Rough figures, taken from calculations and perturbed at random

Compound; Space group; System; Theory; Acceptor ionization energy (0/−1) [eV]
monoclinic hafnium oxide; P21/c, #14; Y atom occupying a Hf lattice site paired with a Nb atom occupying a Hf lattice site; approximate hybrid DFT (HSE06); 3.95